Surrogate-model predictions

wurtzite GaN [P63mc], lanthanum-gallium pair (La_Ga–Ga_i)
functional: ML-DFT-HSE06
association energy for La_Ga⁰ + Ga_i⁺¹ + 2 e⁻ → (La_Ga–Ga_i)⁻¹ (positive if bound): 0.52 eV

cubic In2O3, zinc-copper pair (Zn_In–Cu_i)
functional: ML-estimated DFT-HSE06
association energy for Zn_In⁻¹ + Cu_i⁺² → (Zn_In–Cu_i)⁺¹ (positive if bound): 1.54 eV

4H-SiC [P63mc], Be on C's site next to interstitial N
functional: surrogate DFT-HSE06
association energy for Be_C⁻² + N_i⁰ → (Be_C–N_i)⁻² (positive if bound): 0.63 eV

HfZrO4 [Pc], Ga on Zr's site next to Ti on Hf's site, an ordered alloy
functional: ML-estimated DFT-HSE06
association energy for neutral defects (positive if bound): 0.22 eV